Approximate values from a learned model for possibly hypothetical materials (not calculations)

When non-crystalline B0.57Al0.28Si0.15O1.57 is calculated with ML-r²SCAN with HSE06's shift (remark: a learned potential made the glass; this method failed a lab check), the estimated optical band gap Eg from the Tauc plot is 7.22 eV.
We ran ML-r²SCAN with HSE06's shift on non-crystalline Na0.78Te0.22O0.83 (remark: a learned potential made the glass; this method failed a lab check) and found that its estimated optical band gap Eg from the Tauc plot is 3.37 eV.
When amorphous Sc38La30Mo24Si8 oxynitride with 50% N is calculated with ML-r²SCAN with HSE06's shift (remark: a learned potential made the glass; this method failed a lab check), the estimated optical band gap Eg from the Tauc plot is 3.16 eV.
We ran ML-r²SCAN with HSE06's shift on non-crystalline Se0.44S0.36Sb0.2 (remark: a learned potential made the glass; this method failed a lab check) and found that its estimated optical band gap Eg from the Tauc plot is 1.44 eV.
When non-crystalline zirconium niobium lanthanum silicon oxynitride (Zr0.32Nb0.28La0.21Si0.19O1.018N0.678) is calculated with ML-r²SCAN with HSE06's shift (remark: a learned potential made the glass; this method failed a lab check), the estimated optical band gap Eg from the Tauc plot is 3.31 eV.
We ran ML-r²SCAN with HSE06's shift on non-crystalline Se-Ge-In (30 at.% Ge and 20 at.% In, balance Se) (remark: a learned potential made the glass; this method failed a lab check) and found that its estimated optical band gap Eg from the Tauc plot is 0.67 eV.
When non-crystalline Te0.45Sc0.31Se0.24 is calculated with ML-r²SCAN with HSE06's shift (remark: a learned potential made the glass; this method failed a lab check), the estimated optical band gap Eg from the Tauc plot is 1.35 eV.
We ran ML-r²SCAN with HSE06's shift on non-crystalline Se0.51Ge0.31As0.13Si0.05 (remark: a learned potential made the glass; this method failed a lab check) and found that its estimated optical band gap Eg from the Tauc plot is 1.22 eV.